Cmc2_1 WP2(021) deposited on P-3m1 MgI2(0001)
functional: ML-r2SCAN+rVV10 with HSE06 band edges
remark: this method failed a lab check
n-type SBH: 2.29 eV

Be2SrN2 in I4/mcm, O(N)
functional: ML-HSE06 hybrid DFT
remark: further charges may be stable
ε(+/0) − E_v: 3.11 eV

NbLaO4(110) in C2/m, from the bulk band edges
functional: ML-r2SCAN meta-GGA
IP: 6.30 eV

C6H10AuCl in P4_1
functional: ML-r2SCAN+rVV10
m_h*: 4.0 m0

ZrGa2 in contact with AlN(000-1)
functional: ML-r2SCAN meta-GGA
interfacial energy: 2.12 J m-2

amorphous Ge32Te45Se23
functional: ML-r2SCAN+rVV10
remark: a learned potential made the glass
modulus of elasticity in tension: 19.9 GPa

In2NiTi3O in Fd-3m, neutral V(Ti), Ti-rich
functional: ML-r2SCAN meta-GGA
ΔE_f: 1.58 eV

NiSb in contact with N-terminated diamond(110)
functional: ML-r2SCAN meta-GGA
interfacial energy: 5.07 J m-2

chalcopyrite-type BeSiP2(110)
functional: an ML model of the study of adsorption in HSE06 (starting from r2SCAN's structures)
E_ads of H2O (HSE06): -1.01 eV

BiTa2S2 in R-3m
functional: ML-DFT (PBEsol)
predicted energy band gap: 0.00 eV

Sb2AsSe in Cm
functional: ML-DFT (PBEsol)
predicted energy band gap: 0.00 eV

MnZnB2O5 in P-1
functional: ML-r2SCAN+U
m_h*: 9.0 m0